# Output of a DFT surrogate for materials that may not exist

CoHf(BO3)2 (R-3, no. 148) by ML-r2SCAN+U => CBM effective mass 13 mₑ
MgH26C18N2O11 (P4/nmm) by ML-r2SCAN+rVV10 => CBM effective mass 7 mₑ
NaAlSe2 (I4/mcm, no. 140) by ML-r2SCAN+rVV10 => CBM effective mass 0.27 mₑ
RbK3Ag2P2 (Pm, no. 6) by ML-r2SCAN+rVV10 => CBM effective mass 0.4 mₑ
LaTiSbO6 (P2221) by ML-r²SCAN => CBM effective mass 1.9 mₑ
Rb20LiAg3As2P6 (I222, no. 23) by ML-r2SCAN+rVV10 => CBM effective mass 0.3 mₑ
SrBiGaO4 (Cmcm, no. 63) by ML-r²SCAN => CBM effective mass 0.6 mₑ
Y3FeO6 (Cmc21, no. 36) by ML-r²SCAN => CBM effective mass 18 mₑ
Li7In3Si2Te8Se4 (I-4) by ML-r2SCAN+rVV10 => CBM effective mass 0.6 mₑ
Gd2Mg2O5 (P21/m) by ML-r²SCAN => CBM effective mass 1.0 mₑ
Na2PtIBr3 (Cm, no. 8) by ML-r2SCAN+rVV10 => CBM effective mass 0.6 mₑ
C10H8MnO6 (C2/c, no. 15) by ML-r2SCAN+rVV10 => CBM effective mass 6 mₑ
Mg2CrIn2O8 (P1, no. 1) by ML-HSE06 with spin-orbit coupling where it matters, over all directions => CBM effective mass 4 mₑ
H11C8S2N5F8 (P2/c, no. 13) by ML-r2SCAN+rVV10 => CBM effective mass 5 mₑ
(HNO3)(XeBr2) (Pnma, no. 62) by ML-r2SCAN+rVV10 => CBM effective mass 2.2 mₑ
Ca3MnFe2O8 (P21, no. 4) by ML-r2SCAN+U => CBM effective mass 3 mₑ
Ra3(VO4)2 (R-3m, no. 166) by ML-r²SCAN => CBM effective mass 2.7 mₑ
Zn2Cu2PdPt3O11 (R3) by ML-r2SCAN+U => CBM effective mass 3 mₑ
LiCaInS3 (Cmcm, no. 63) by ML-r²SCAN => CBM effective mass 0.4 mₑ
Rb2ZnCl4 (Pnma, no. 62) by ML-r2SCAN+rVV10 => CBM effective mass 0.5 mₑ
NaC3O3N3H3I (P63/mmc, no. 194) by ML-r²SCAN => CBM effective mass 2.6 mₑ
Ag2MgSnTe4 (I-42m, no. 121) by ML-r2SCAN+rVV10 => CBM effective mass 0.12 mₑ
Ba5Al3F19 (I4/m, no. 87) by ML-r²SCAN => CBM effective mass 0.6 mₑ
Dy3BiO3 (C2/m, no. 12) by ML-r²SCAN => CBM effective mass 2.1 mₑ